Predictions of a model fitted to DFT for possibly hypothetical materials:

ML-r2SCAN+rVV10 run on Sb(SeH)Se (P3m1) finished: modulus of rigidity (G) = 13 GPa
ML-HSE06 on a learned potential's paths run on NiScO3 (P21/c), nickel interstitial migration, ion charge: 2, path: the easiest finished: Em = 0.8 eV
ML-r2SCAN run on CaGe4B (P6/mmm) finished: ΔHf = -0.1 eV per atom
ML-r2SCAN run on a-Al2O3/Os3Mg interface, with 2 interfacial O atoms per nm² (remark: a learned potential made the glass; this method failed a lab check) finished: effective work function (EWF) = 3.8 eV